Surrogate-model predictions

P6_3/mmc PtSn (10-10)/P4/mcc NbTe4 (100) was studied in ML-r2SCAN+rVV10, where its work of separation equals 0.7 J/m².
Pm-3m TmAu (110)/Pa-3 PdAs2 (110) was studied in ML-r2SCAN+rVV10, where its work of separation equals 2.5 J/m².
Within ML-r2SCAN+rVV10, I4/mmm NbPd3 (112)/Pm-3m TiRu (100) is found to have a work of separation of 4.1 J/m².
Cmc2_1 WP2 (021)/Pm-3m TbHg (100) was studied in ML-r2SCAN+rVV10, where its work of separation equals 3.5 J/m².
Within ML-r2SCAN+rVV10, R-3m B(01-12) on Fm-3m TbN(100) is found to have a work of separation of 3.4 J/m².
Within ML-r2SCAN+rVV10, P2/c InTaO4 (010)/P2/c Lu2WO6 (101) is found to have a work of separation of 2.3 J/m².
I4/mmm ZrAl3 (001)/Fm-3m TaC (100) was studied in ML-r2SCAN+rVV10, where its work of separation equals 2.1 J/m².
Within ML-r2SCAN+rVV10, P63/mmc Co(10-10) on P-31m Ta2N(10-10) is found to have a work of separation of 4 J/m².
Fd-3m Fe3O4 (100)/Pm-3m NbRh3 (100) was studied in ML-r2SCAN+rVV10, where its work of separation equals 3 J/m².
I4/mmm WSi2 (001)/Fm-3m YP (100) was studied in ML-r2SCAN+rVV10, where its work of separation equals 1.6 J/m².
Within ML-r2SCAN+rVV10, Fm-3m LaH2 (111)/P4/mbm Nb3B2 (111) is found to have a work of separation of 2.4 J/m².
Within ML-r2SCAN+rVV10, Cmcm BaCu4S3 (010)/I-42d AgAlS2 (110) is found to have a work of separation of 0.5 J/m².